# Approximate values from a learned model for possibly hypothetical materials

Task: estimate the ML-r²SCAN+rVV10 shifted to the HSE06 gap result for Sn2Ba3Se5S4 (P21/c).
Answer: direct optical absorption coefficient α at λ = 589 nm 0 per μm

Task: estimate the ML-r²SCAN+rVV10 shifted to the HSE06 gap result for ordered CaGe0.5Sn1.5Te3 (C2/m).
Answer: direct optical absorption coefficient α at λ = 589 nm 54 per μm

Task: estimate the ML-r²SCAN+rVV10 shifted to the HSE06 gap result for Ba8AsP3Br4 (R-3m).
Answer: direct optical absorption coefficient α at λ = 589 nm 5 per μm

Q: What does ML-r²SCAN shifted to the HSE06 gap give for Pr(WO4)(OH) (P21)?
A: The direct optical absorption coefficient α at λ = 589 nm is 0 per μm.

Task: estimate the ML-r²SCAN shifted to the HSE06 gap result for Ag2BBiSe4 (I-4).
Answer: direct optical absorption coefficient α at λ = 589 nm 15 per μm

Task: estimate the ML-r²SCAN shifted to the HSE06 gap result for AlLaCaO4 (P21/m).
Answer: direct optical absorption coefficient α at λ = 589 nm 0 per μm

Task: estimate the ML-r²SCAN shifted to the HSE06 gap result for CuCsH2 (R-3m).
Answer: direct optical absorption coefficient α at λ = 589 nm 0 per μm

Task: estimate the ML-r²SCAN shifted to the HSE06 gap result for InCdScS4 (Imma).
Answer: direct optical absorption coefficient α at λ = 589 nm 0 per μm

Task: estimate the ML-r²SCAN+rVV10 shifted to the HSE06 gap result for AgCuB2Se4 (I-4).
Answer: direct optical absorption coefficient α at λ = 589 nm 0 per μm

Task: estimate the ML-r²SCAN shifted to the HSE06 gap result for CrMgNd3S7 (P63).
Answer: direct optical absorption coefficient α at λ = 589 nm 0 per μm

Task: estimate the ML-r²SCAN+rVV10 shifted to the HSE06 gap result for Sr3AsICl2 (P4/mmm).
Answer: direct optical absorption coefficient α at λ = 589 nm 0 per μm

Q: What does ML-r²SCAN shifted to the HSE06 gap give for ThCeN3H (P3m1)?
A: The direct optical absorption coefficient α at λ = 589 nm is 0 per μm.

Task: estimate the ML-r²SCAN shifted to the HSE06 gap result for ordered Na2.5Li0.5P (P1).
Answer: direct optical absorption coefficient α at λ = 589 nm 6 per μm

Task: estimate the ML-r²SCAN shifted to the HSE06 gap result for Mo4Na2O13 (P-1).
Answer: direct optical absorption coefficient α at λ = 589 nm 0 per μm

Task: estimate the ML-r²SCAN+rVV10 shifted to the HSE06 gap result for C12H18Ir4CrO3 (P-1).
Answer: direct optical absorption coefficient α at λ = 589 nm 0 per μm

Task: estimate the ML-r²SCAN+U shifted to the HSE06 gap result for CoLiRb2F6 (P-1).
Answer: direct optical absorption coefficient α at λ = 589 nm 0 per μm

Q: What does ML-r²SCAN shifted to the HSE06 gap give for Ag6LaB3O9 (P1)?
A: The direct optical absorption coefficient α at λ = 589 nm is 0 per μm.

Task: estimate the ML-r²SCAN shifted to the HSE06 gap result for PdLa8S4O10 (P-1).
Answer: direct optical absorption coefficient α at λ = 589 nm 6 per μm

Task: estimate the ML-r²SCAN shifted to the HSE06 gap result for Sn3InY9S21 (R3).
Answer: direct optical absorption coefficient α at λ = 589 nm 0 per μm

Task: estimate the ML-r²SCAN+U shifted to the HSE06 gap result for ZrFe2ZnO6 (P1).
Answer: direct optical absorption coefficient α at λ = 589 nm 0 per μm

Q: What does ML-r²SCAN shifted to the HSE06 gap give for CuYGe2S6 (C2/c)?
A: The direct optical absorption coefficient α at λ = 589 nm is 0 per μm.

Task: estimate the ML-r²SCAN+rVV10 shifted to the HSE06 gap result for Sn3MgSe4 (Pm).
Answer: direct optical absorption coefficient α at λ = 589 nm 23 per μm

Task: estimate the ML-r²SCAN+U shifted to the HSE06 gap result for BrH4GaMo2O8 (Pnma).
Answer: direct optical absorption coefficient α at λ = 589 nm 0 per μm

Task: estimate the ML-r²SCAN shifted to the HSE06 gap+SOC result for HfMgRb2Te4 (P2/m).
Answer: direct optical absorption coefficient α at λ = 589 nm 11 per μm